Estimates, from a fitted model

Columns: ML-estimated heat of formation [eV per atom]; ML-estimated characteristic Debye temperature [K]
Pb1 Pt2: -0.19 186
Nd2Tl2Co10Pd: -0.13 259
Ca2 F1 P1: -2.4 426
Pt0.04Ti2.96C1.29: -0.72 579
La1 N2: -1.0 391
Al1 La1 S3 [Cmcm, orthorhombic]: -1.9 342
Cs3 Ga1 H6: -0.30 163
Ba2 Tl1: -0.41 117
PBW: -0.47 566
Te2 Yb1: -1.2 178
Au1 F6 I1: -1.3 145
Cl6 K3 La1: -2.4 195
Bi1 Pd3: -0.29 195
Ag4 Eu1 Te3: -0.56 140
CaCu: -0.10 238
Bi5 Fe12: 0.16 233
ErScSe3: -2.0 247
Fe7 S13 Si3: -0.66 360
VHO2: -2.0 592
As4 Fe1: -0.18 429
Al2SnO4F2: -3.1 649
Ba2Sn3Br12Cl4: -1.4 134
B1 Cr1 Rh1: -0.37 558
Al2 Ni1 Sn1 [Cmcm, orthorhombic]: -0.34 359